Estimated by a model fitted to DFT

Compound	Functional	Remark	Work of separation [J/m²]
cubic MgAg(110) deposited on trigonal Ti3O(10-10)	ML-r2SCAN+rVV10	-	2.29
Sn(100)–NiSi(011) (MnP structure) interface	ML-r2SCAN+rVV10	this method has passed no lab check, and failed one on pairs that react	1.79
hexagonal Sr(0001) deposited on monoclinic TaON(100)	ML-r2SCAN+rVV10	this method failed a lab check: work of separation	1.81
cubic HoTl(110) deposited on rhombohedral NdAlO3(10-14)	ML-r2SCAN+rVV10	this method failed a lab check: work of separation	1.85
chalcopyrite CaGeN2(110) deposited on trigonal Pr2O2S(0001)	ML-r2SCAN+rVV10	-	1.39
trigonal Hf2N2S(0001) deposited on rhombohedral BiAlO3(11-20)	ML-r2SCAN+rVV10	-	1.51
cubic Li2Te(111) deposited on tetragonal SrWO4(112)	ML-r2SCAN+rVV10	-	0.54
AgMg(110)–LiGaO2(010) (β-NaFeO2 structure) interface	ML-r2SCAN+rVV10	this method failed a lab check: a work of adhesion's change between two substrates	1.36
C15 YRh2(111) deposited on tetragonal CdAs2(100)	ML-r2SCAN+rVV10	this method failed a lab check: work of separation	3.09
orthorhombic Mo2C(101) deposited on chalcopyrite AgGaTe2(101)	ML-r2SCAN+rVV10	this method failed a lab check: work of separation	2.33
cubic ZrN(100) deposited on β-Mn-type Mo3Al2C(100)	ML-r2SCAN+rVV10	-	2.77
fcc Pd(110) deposited on orthorhombic LaYO3(001)	ML-r2SCAN+rVV10	this method failed a lab check: work of separation	1.69
Zn(0001)–Hf-ended HfB2(0001) (aluminium diboride structure) interface	ML-r2SCAN+rVV10	this method has passed no lab check, and failed one on pairs that react	3.13
In(101)–C(0001) (graphite structure) interface	ML-r2SCAN+rVV10	this method failed its lab check	0.25
Fm-3m ThN(100) on Fd-3m LaNi2(111)	ML-r2SCAN+rVV10	-	1.89
orthorhombic ZrGe2(010) deposited on fcc Rh(111)	ML-r2SCAN+rVV10	-	4.1
P42/mnm RuO2(100) on Pm-3m NbIr3(110)	ML-r2SCAN+rVV10	-	3.5
Ce(111)–YAlO3(100) (orthorhombic perovskite structure) interface	ML-r2SCAN+rVV10	this method failed a lab check: a work of adhesion's change between two substrates	1.87
F-43m NiMnSb(111) on Pm-3m Ti3InN(100)	ML-r2SCAN+rVV10	-	3.09
I4/mmm WSi2(101) on Im-3m Fe(110)	ML-r2SCAN+rVV10	-	4.19
β-W(111) deposited on orthorhombic W2C(101)	ML-r2SCAN+rVV10	-	6.12
orthorhombic RbO(011) deposited on monoclinic Ta2O5(100)	ML-r2SCAN+rVV10	-	0.5
I-42d ZnCN2(110) on R-3m CdCl2(0001)	ML-r2SCAN+rVV10	-	0.22
rhombohedral Al6Ge5(10-11) deposited on tetragonal Ba3SiO5(110)	ML-r2SCAN+rVV10	-	1.88